ML estimates for known or invented materials.

Calculations on the LaScO$_{3}$/PbGe$_{0.25}$Ti$_{0.75}$O$_{3}$ heterojunction, coherently strained to (001)-oriented PbZr$_{0.5}$Sn$_{0.5}$O$_{3}$ with an ML model of a dielectric-dependent hybrid with spin–orbit coupling (remark: this method failed a lab check) yield a CBO (PbTi$_{0.75}$Ge$_{0.25}$O$_{3}$ relative to LaScO$_{3}$) of -2.7 eV.
Calculations on β-In0.25Ga1.75O3/β-Al1.5In0.5O3 on β-AlGaO3(010) with an ML model of a dielectric-dependent hybrid with spin–orbit coupling (remark: this method failed a lab check) yield a CBO (β-Al$_{1.5}$In$_{0.5}$O$_{3}$ relative to β-In$_{0.25}$Ga$_{1.75}$O$_{3}$) of 1.1 eV.
With an ML model of a dielectric-dependent hybrid with spin–orbit coupling, we obtain for the PbHfO$_{3}$/LaAlO$_{3}$ heterojunction, coherently strained to (001)-oriented NaTa$_{0.75}$Nb$_{0.25}$O$_{3}$ (remark: this method failed a lab check) a CBO (LaAlO$_{3}$ relative to PbHfO$_{3}$) of 1.6 eV.
Calculations on the Sr$_{0.5}$Pb$_{0.5}$Hf$_{0.75}$Sn$_{0.25}$O$_{3}$/KTaO$_{3}$ heterojunction, coherently strained to (001)-oriented KTaO$_{3}$ with an ML model of a dielectric-dependent hybrid with spin–orbit coupling (remark: this method failed a lab check) yield a CBO (KTaO$_{3}$ relative to Sr$_{0.5}$Pb$_{0.5}$Hf$_{0.75}$Sn$_{0.25}$O$_{3}$) of -1.2 eV.
Calculations on the β-Al$_{0.75}$In$_{0.5}$Ga$_{0.75}$O$_{3}$/β-Ga$_{2}$O$_{3}$ heterojunction, coherently strained to (010)-oriented β-Al$_{0.25}$Ga$_{1.75}$O$_{3}$ with an ML model of a dielectric-dependent hybrid with spin–orbit coupling (remark: this method failed a lab check) yield a CBO (β-Ga$_{2}$O$_{3}$ relative to β-Al$_{0.75}$In$_{0.5}$Ga$_{0.75}$O$_{3}$) of 0.1 eV.
Calculations on the LaIn$_{0.5}$Al$_{0.5}$O$_{3}$/PbHfO$_{3}$ heterojunction, coherently strained to (001)-oriented BaSn$_{0.75}$Ge$_{0.25}$O$_{3}$ with an ML model of a dielectric-dependent hybrid with spin–orbit coupling (remark: this method failed a lab check) yield a CBO (PbHfO$_{3}$ relative to LaAl$_{0.5}$In$_{0.5}$O$_{3}$) of -1.8 eV.
With an ML model of a dielectric-dependent hybrid with spin–orbit coupling, we obtain for the β-In$_{0.5}$Al$_{0.5}$GaO$_{3}$/β-AlGaO$_{3}$ heterojunction, coherently strained to (010)-oriented β-Al$_{0.75}$Ga$_{1.25}$O$_{3}$ (remark: this method failed a lab check) a CBO (β-AlGaO$_{3}$ relative to β-Al$_{0.5}$In$_{0.5}$GaO$_{3}$) of 1.3 eV.
Calculations on the β-In$_{0.5}$Al$_{0.5}$GaO$_{3}$/β-In$_{0.25}$Al$_{0.75}$GaO$_{3}$ heterojunction, coherently strained to (001)-oriented β-In$_{0.5}$Ga$_{1.5}$O$_{3}$ with an ML model of a dielectric-dependent hybrid with spin–orbit coupling (remark: this method failed a lab check) yield a CBO (β-Al$_{0.75}$In$_{0.25}$GaO$_{3}$ relative to β-Al$_{0.5}$In$_{0.5}$GaO$_{3}$) of 0.3 eV.
Calculations on the β-In$_{0.5}$Al$_{0.5}$GaO$_{3}$/β-Sc$_{0.25}$In$_{0.5}$Ga$_{1.25}$S$_{3}$ heterojunction, coherently strained to (010)-oriented β-In$_{0.25}$Ga$_{1.75}$O$_{3}$ with an ML model of a dielectric-dependent hybrid with spin–orbit coupling (remark: this method failed a lab check) yield a CBO (β-Sc$_{0.25}$In$_{0.5}$Ga$_{1.25}$S$_{3}$ relative to β-Al$_{0.5}$In$_{0.5}$GaO$_{3}$) of 0.1 eV.
With an ML model of a dielectric-dependent hybrid with spin–orbit coupling, we obtain for the KTaO$_{3}$/NaTaO$_{3}$ heterojunction, coherently strained to (001)-oriented Ba$_{0.5}$Ca$_{0.5}$HfO$_{3}$ (remark: this method failed a lab check) a CBO (NaTaO$_{3}$ relative to KTaO$_{3}$) of 0.2 eV.
Calculations on the β-Ga$_{1.25}$Al$_{0.75}$O$_{3}$/β-Al$_{1.5}$In$_{0.25}$Ga$_{0.25}$O$_{3}$ heterojunction, coherently strained to (−201)-oriented β-Al$_{0.5}$Ga$_{1.5}$O$_{3}$ with an ML model of a dielectric-dependent hybrid with spin–orbit coupling (remark: this method failed a lab check) yield a CBO (β-Al$_{1.5}$In$_{0.25}$Ga$_{0.25}$O$_{3}$ relative to β-Al$_{0.75}$Ga$_{1.25}$O$_{3}$) of 0.4 eV.
With an ML model of a dielectric-dependent hybrid with spin–orbit coupling, we obtain for the β-Ga$_{0.5}$Al$_{1.5}$O$_{3}$/β-Ga$_{1.75}$In$_{0.25}$O$_{3}$ heterojunction, coherently strained to (001)-oriented β-InScO$_{3}$ (remark: this method failed a lab check) a CBO (β-In$_{0.25}$Ga$_{1.75}$O$_{3}$ relative to β-Al$_{1.5}$Ga$_{0.5}$O$_{3}$) of -1.3 eV.
Calculations on the Y$_{0.5}$La$_{0.5}$ScO$_{3}$/AgSb$_{0.75}$Ta$_{0.25}$O$_{3}$ heterojunction, coherently strained to (001)-oriented KTaO$_{3}$ with an ML model of a dielectric-dependent hybrid with spin–orbit coupling (remark: this method failed a lab check) yield a CBO (AgTa$_{0.25}$Sb$_{0.75}$O$_{3}$ relative to La$_{0.5}$Y$_{0.5}$ScO$_{3}$) of -3.8 eV.
With an ML model of a dielectric-dependent hybrid with spin–orbit coupling, we obtain for the LaScO$_{3}$/BaGe$_{0.5}$Zr$_{0.5}$O$_{3}$ heterojunction, coherently strained to (001)-oriented PbSnO$_{3}$ (remark: this method failed a lab check) a CBO (BaZr$_{0.5}$Ge$_{0.5}$O$_{3}$ relative to LaScO$_{3}$) of -0.4 eV.
Calculations on PbZrO3/Ba0.5Pb0.5SnO3 on PbSnO3(001) with an ML model of a dielectric-dependent hybrid with spin–orbit coupling (remark: this method failed a lab check) yield a CBO (Ba$_{0.5}$Pb$_{0.5}$SnO$_{3}$ relative to PbZrO$_{3}$) of -1.3 eV.
Calculations on the β-Ga$_{1.25}$Al$_{0.75}$O$_{3}$/β-Ga$_{0.5}$Al$_{1.5}$O$_{3}$ heterojunction, coherently strained to (010)-oriented β-AlGaO$_{3}$ with an ML model of a dielectric-dependent hybrid with spin–orbit coupling (remark: this method failed a lab check) yield a CBO (β-Al$_{1.5}$Ga$_{0.5}$O$_{3}$ relative to β-Al$_{0.75}$Ga$_{1.25}$O$_{3}$) of 0.7 eV.
Calculations on the β-AlGaO$_{3}$/β-Ga$_{1.5}$In$_{0.5}$O$_{3}$ heterojunction, coherently strained to (010)-oriented β-Al$_{0.5}$In$_{0.5}$GaO$_{3}$ with an ML model of a dielectric-dependent hybrid with spin–orbit coupling (remark: this method failed a lab check) yield a CBO (β-In$_{0.5}$Ga$_{1.5}$O$_{3}$ relative to β-AlGaO$_{3}$) of -1.4 eV.
Calculations on the PbGe$_{0.5}$Hf$_{0.5}$O$_{3}$/AgTaO$_{3}$ heterojunction, coherently strained to (001)-oriented PbZr$_{0.75}$Sn$_{0.25}$O$_{3}$ with an ML model of a dielectric-dependent hybrid with spin–orbit coupling (remark: this method failed a lab check) yield a CBO (AgTaO$_{3}$ relative to PbHf$_{0.5}$Ge$_{0.5}$O$_{3}$) of -0.3 eV.
Calculations on PbHf0.75Ge0.25O3/LaAlO3 on KTa0.25Nb0.75O3(001) with an ML model of a dielectric-dependent hybrid with spin–orbit coupling (remark: this method failed a lab check) yield a CBO (LaAlO$_{3}$ relative to PbHf$_{0.75}$Ge$_{0.25}$O$_{3}$) of 1.4 eV.
Calculations on the β-In$_{0.5}$Al$_{0.5}$GaO$_{3}$/β-In$_{0.25}$Al$_{0.75}$GaO$_{3}$ heterojunction, coherently strained to (010)-oriented β-Ga$_{2}$O$_{3}$ with an ML model of a dielectric-dependent hybrid with spin–orbit coupling (remark: this method failed a lab check) yield a CBO (β-Al$_{0.75}$In$_{0.25}$GaO$_{3}$ relative to β-Al$_{0.5}$In$_{0.5}$GaO$_{3}$) of 0.6 eV.
With an ML model of a dielectric-dependent hybrid with spin–orbit coupling, we obtain for the LaGaO$_{3}$/LaScO$_{3}$ heterojunction, coherently strained to (001)-oriented Sr$_{0.5}$Ca$_{0.5}$HfO$_{3}$ (remark: this method failed a lab check) a CBO (LaScO$_{3}$ relative to LaGaO$_{3}$) of 0.8 eV.
Calculations on the β-Al$_{1.25}$In$_{0.25}$Lu$_{0.5}$O$_{3}$/β-Ga$_{2}$O$_{3}$ heterojunction, coherently strained to (001)-oriented β-Ga$_{2}$O$_{3}$ with an ML model of a dielectric-dependent hybrid with spin–orbit coupling (remark: this method failed a lab check) yield a CBO (β-Ga$_{2}$O$_{3}$ relative to β-Al$_{1.25}$In$_{0.25}$Lu$_{0.5}$O$_{3}$) of -1.2 eV.
With an ML model of a dielectric-dependent hybrid with spin–orbit coupling, we obtain for the KSb$_{0.5}$Ta$_{0.5}$O$_{3}$/LaLu$_{0.25}$Sc$_{0.75}$O$_{3}$ heterojunction, coherently strained to (001)-oriented KTaO$_{3}$ (remark: this method failed a lab check) a CBO (LaSc$_{0.75}$Lu$_{0.25}$O$_{3}$ relative to KTa$_{0.5}$Sb$_{0.5}$O$_{3}$) of 1.8 eV.
With an ML model of a dielectric-dependent hybrid with spin–orbit coupling, we obtain for the β-Ga$_{1.5}$In$_{0.5}$O$_{3}$/β-Al$_{1.5}$In$_{0.25}$Ga$_{0.25}$O$_{3}$ heterojunction, coherently strained to (010)-oriented β-Ga$_{2}$O$_{3}$ (remark: this method failed a lab check) a CBO (β-Al$_{1.5}$In$_{0.25}$Ga$_{0.25}$O$_{3}$ relative to β-In$_{0.5}$Ga$_{1.5}$O$_{3}$) of 1.5 eV.
Calculations on CaZr0.75Ti0.25O3/SrHf0.75Sn0.25O3 on BiGaO3(001) with an ML model of a dielectric-dependent hybrid with spin–orbit coupling (remark: this method failed a lab check) yield a CBO (SrHf$_{0.75}$Sn$_{0.25}$O$_{3}$ relative to CaZr$_{0.75}$Ti$_{0.25}$O$_{3}$) of 1.4 eV.
Calculations on the β-Ga$_{0.5}$Al$_{1.5}$O$_{3}$/β-Ga$_{1.25}$Al$_{0.75}$O$_{3}$ heterojunction, coherently strained to (−201)-oriented β-Al$_{2}$O$_{3}$ with an ML model of a dielectric-dependent hybrid with spin–orbit coupling (remark: this method failed a lab check) yield a CBO (β-Al$_{0.75}$Ga$_{1.25}$O$_{3}$ relative to β-Al$_{1.5}$Ga$_{0.5}$O$_{3}$) of -0.7 eV.
Calculations on the Pb$_{0.5}$Sr$_{0.5}$TiO$_{3}$/BaTiO$_{3}$ heterojunction, coherently strained to (001)-oriented SrTiO$_{3}$ with an ML model of a dielectric-dependent hybrid with spin–orbit coupling (remark: this method failed a lab check) yield a CBO (BaTiO$_{3}$ relative to Sr$_{0.5}$Pb$_{0.5}$TiO$_{3}$) of -0.2 eV.
Calculations on La0.5Y0.5ScO3/Ba0.5Sr0.5Zr0.25Ti0.75O3 on LaAlO3(001) with an ML model of a dielectric-dependent hybrid with spin–orbit coupling (remark: this method failed a lab check) yield a CBO (Ba$_{0.5}$Sr$_{0.5}$Zr$_{0.25}$Ti$_{0.75}$O$_{3}$ relative to La$_{0.5}$Y$_{0.5}$ScO$_{3}$) of -2.8 eV.
Calculations on the β-Ga$_{0.5}$Al$_{1.5}$O$_{3}$/β-Al$_{0.5}$Lu$_{0.25}$Sc$_{1.25}$O$_{3}$ heterojunction, coherently strained to (001)-oriented β-Ga$_{2}$O$_{3}$ with an ML model of a dielectric-dependent hybrid with spin–orbit coupling (remark: this method failed a lab check) yield a CBO (β-Al$_{0.5}$Lu$_{0.25}$Sc$_{1.25}$O$_{3}$ relative to β-Al$_{1.5}$Ga$_{0.5}$O$_{3}$) of 0.2 eV.
With an ML model of a dielectric-dependent hybrid with spin–orbit coupling, we obtain for LaGa0.25Sc0.75O3/K0.5Na0.5TaO3 on SrTiO3(001) (remark: this method failed a lab check) a CBO (K$_{0.5}$Na$_{0.5}$TaO$_{3}$ relative to LaGa$_{0.25}$Sc$_{0.75}$O$_{3}$) of -2.7 eV.
Calculations on the KSb$_{0.5}$Ta$_{0.5}$O$_{3}$/Ca$_{0.5}$Ba$_{0.5}$TiO$_{3}$ heterojunction, coherently strained to (001)-oriented K$_{0.5}$Ag$_{0.5}$TaO$_{3}$ with an ML model of a dielectric-dependent hybrid with spin–orbit coupling (remark: this method failed a lab check) yield a CBO (Ba$_{0.5}$Ca$_{0.5}$TiO$_{3}$ relative to KTa$_{0.5}$Sb$_{0.5}$O$_{3}$) of -1.1 eV.
Calculations on the SrSnO$_{3}$/NaNb$_{0.5}$Ta$_{0.5}$O$_{3}$ heterojunction, coherently strained to (001)-oriented NdScO$_{3}$ with an ML model of a dielectric-dependent hybrid with spin–orbit coupling (remark: this method failed a lab check) yield a CBO (NaTa$_{0.5}$Nb$_{0.5}$O$_{3}$ relative to SrSnO$_{3}$) of -0.3 eV.